InP (110) covered by ZrGe by ML-r2SCAN with HSE06 band edges (remark: this method failed a lab check) → Schottky barrier height for electrons 0.26 eV